Estimated by a model fitted to DFT

Nb₂Se₃ (101̄)/RbTmS₂ (0001) interface; ML-r2SCAN+rVV10 (remark: this method failed a lab check: work of separation); W_sep 0.3 J m⁻²
LuIr₂ (111)/Yb (100) interface; ML-r2SCAN+rVV10; W_sep 3.1 J m⁻²
NbGe₂ (0001)/Ba₃As₂O₈ (0001) interface; ML-r2SCAN+rVV10 (remark: this method failed a lab check: work of separation); W_sep 0.6 J m⁻²
SrHfO₃ (001)/XeF₄ (102̄) interface; ML-r2SCAN+rVV10; W_sep 2.6 J m⁻²
Ta₂N (0001)/HfB₁₂ (111) interface; ML-r2SCAN+rVV10; W_sep 8.8 J m⁻²
LuIr₂ (100)/PrHg (110) interface; ML-r2SCAN+rVV10; W_sep 3.2 J m⁻²
CoGa₃ (100)/RhSi (110) interface; ML-r2SCAN+rVV10; W_sep 2.6 J m⁻²
Al (111)/Ag (110) interface; ML-r2SCAN+rVV10; W_sep 1.8 J m⁻²